Q: What does an ML model of a dielectric-dependent hybrid + SOC give for the lead metastannate–KTa₀.₂₅Nb₀.₇₅O₃ heterointerface on a (001) K₀.₅Ag₀.₅NbO₃ substrate (remark: this method failed a lab check)?
A: The valence-band edge of PbSnO₃ above that of KTa₀.₂₅Nb₀.₇₅O₃ is 0.48 eV.

Task: estimate the ML-HSE result for lithium lanthanum oxide (LiLaO₂) [No. 12].
Answer: estimated bandgap 5.03 eV

Task: estimate the ML-r2SCAN and r2SCAN+rVV10 result for Ba₂GeSb₂ [No. 14].
Answer: εs 17.3

Task: estimate the ML-r2SCAN+rVV10 with HSE06 band edges result for Ba₂PCl(10-14) with a palladium monosilicide (101) overlayer (remark: this method failed a lab check).
Answer: electron barrier height 0.68 eV

Task: estimate the ML-r2SCAN+U+rVV10 result for manganese iridium bromide (MnIrBr₆) [No. 162].
Answer: estimated bandgap 0.00 eV

Task: estimate the ML-r²SCAN result for silver barium magnesium iodide (Ag₂BaMgI₆) [No. 4].
Answer: ε∞ 4.24

Task: estimate the ML-r²SCAN result for the (011) double perovskite Ca₂LaNbO₆ surface (from the bulk band edges).
Answer: ionisation energy 4.68 eV

Task: estimate the ML-HSE result for Ba₂SbH [No. 129].
Answer: estimated bandgap 1.16 eV

Task: estimate the ML-r2SCAN and HSE06 result for SrAm₄Hf₃Ga₄O₁₉ [No. 149].
Answer: ε∞ 4.13

Q: What does ML-r²SCAN give for the (0001) surface plane of titanium copper boride (Ti₄CuB₆) [No. 187]?
A: The surface energy per unit area is 2.32 J/m^2.

Q: What does ML-GGA-PBEsol give for the Fe-Pd compound Fe₈Pd [No. 139]?
A: The resistivity ρ at 300 K is 7.0 micro-ohm cm.

Task: estimate the ML-HSE06 + SOC result for the GaAsSb (Sb fraction 0.5625)–GeSn (Sn fraction 0.0625) heterointerface on a (001) InP substrate (remark: this method failed a lab check).
Answer: conduction-band edge of Ge₀.₉₃₇₅Sn₀.₀₆₂₅ above that of GaAs₀.₄₃₇₅Sb₀.₅₆₂₅ -0.37 eV

Q: What does ML-r²SCAN give for the Pt–Mn antisite pair in Mn-Pt compound MnPt₂ [No. 139] (charge: 0)?
A: The close anti-site pair energy is 1.09 eV.

Task: estimate the ML-r²SCAN result for Ca2LaMo19O52 [P4/nmm] (remark: without LO-TO splitting).
Answer: highest phonon wavenumber at q = 0 (without LO–TO splitting) 916 cm⁻¹

Q: What does ML-r2SCAN+U+rVV10 give for cadmium cobalt chloride (Cd₃CoCl₈) [No. 43]?
A: The conduction-band effective mass is 17.8 m0.

Task: estimate the ML-r²SCAN result for zirconium tin oxide (Zr₃SnO₈) [No. 3].
Answer: conduction-band effective mass 1.37 m0

Q: What does ML-r²SCAN give for the (110) surface plane of titanium iridium oxide (Ti₅IrO₁₂) [No. 113]?
A: The surface energy per unit area is 0.95 J/m^2.

Task: estimate the ML-r2SCAN with HSE06 band edges result for an IrGa/O-terminated diamond(111) Schottky contact (remark: this method failed a lab check).
Answer: electron barrier height 4.10 eV

Q: What does ML-r2SCANh give for zinc strontium oxide (ZnSrO₂) [No. 166]?
A: The εs is 7.4.

Q: What does ML-HSE give for MgGa₂₈GeP₉N₂₁ [No. 11]?
A: The ε∞ is 6.48.

Q: What does ML-HSE give for the (100) SnP₂O₃Cl₈ surface [No. 2] (from the bulk band edges)?
A: The ionisation energy is 8.13 eV.

Q: What does ML-r2SCAN+rVV10 give for amorphous La-Hf-Mg-Al-O (cation ratio La:Hf:Mg:Al = 62:17:13:8) (remark: a learned potential made the glass)?
A: The ρ is 6.37 g/cm^3.

Q: What does ML-r2SCAN with hybrid band edges give for a-Hf₀.₉Zr₀.₁O₂/3C-SiC (remark: a learned potential made the glass; this method failed a lab check)?
A: The conduction band discontinuity (barrier for electrons) is 2.36 eV.

Task: estimate the ML-r2SCAN with HSE06 band edges result for Sc on 4H-SiC(000-1) (remark: this method failed a lab check).
Answer: electron barrier height 1.08 eV

Q: What does an ML model of a dielectric-dependent hybrid + SOC give for β-In2O3/β-AlIn0.5Ga0.5O3 on β-Al1.25Ga0.75O3(001) (remark: this method failed a lab check)?
A: The conduction-band edge of β-AlIn₀.₅Ga₀.₅O₃ above that of β-In₂O₃ is 1.37 eV.

Q: What does ML-r²SCAN give for tantalum iron aluminum antimonide (Ta₂Fe₃AlSb) [No. 62]?
A: The ε∞ is 25.1.

Q: What does ML-r2SCAN+rVV10 give for Rh2RuTe6 [P2/m]?
A: The estimated bandgap is 0.00 eV.

Task: estimate the ML-r2SCAN+rVV10 result for Ra15RuTe24 [P1].
Answer: estimated bandgap 0.54 eV

Q: What does ML-r²SCAN give for amorphous Fe74P14B12 (remark: a learned potential made the glass)?
A: The formation energy E_f is -0.07 eV/atom.

Q: What does ML-r²SCAN give for the In–Mo antisite pair in indium molybdenum oxide (In₂Mo₃O₁₂) [No. 60] (charge: 0)?
A: The close anti-site pair energy is 4.96 eV.

Q: What does ML-HSE give for YVMoO6 [P21/c]?
A: The estimated bandgap is 2.19 eV.

Task: estimate the ML model of the study of adsorption in HSE06+D4 (starting from r2SCAN's structures) result for the (001) surface plane of zirconium zinc germanide (ZrZnGe₂) [No. 123].
Answer: H* adsorption energy ΔE_ads (hybrid DFT, HSE06+D4) 0.03 eV